Learned estimates of DFT results for materials that may not exist (not calculations)

With ML-G0W0 with spin-orbit coupling, we obtain for Ag2BiAlTe4 (I-4, tetragonal) an estimated bandgap of 1.0 eV.
With ML-DFT-HSE06, we obtain for an In-on-Cd substitution in AgCd2AlS4 (I-42m, tetragonal) (remark: further charges may be stable) a (0/+1) CTL above the VBM of 2.4 eV.
With ML-DFT-r2SCAN, we obtain for Mo3Sc2C4 (C2, monoclinic) (remark: without LO-TO splitting) a top zone-centre optical mode of 752 cm^-1.
Calculations on cubic GeTe(110) on Ca2Ge(011) with ML-r2SCAN+rVV10 (remark: this method failed a lab check) yield a work of separation of 1.4 J/m2.
Calculations on La in Ti at 450 K with ML-DFT-r2SCAN yield a grain boundary segregation free energy of -0.5 eV.
Calculations on FeAu2GaO6 (C2/c, monoclinic) with ML-r2SCAN+U yield an average electron effective mass of 1.6 m₀.
Calculations on Zn2GeTe3 (Cm) with ML-DFT-HSE06 yield an estimated bandgap of 1.5 eV.
Calculations on Tb2O2Te(103) on cubic ZnS(110) with ML-r2SCAN+rVV10 with HSE06 band edges (remark: 4f levels left out) yield an Ev(film) - Ev(substrate) of 1.3 eV.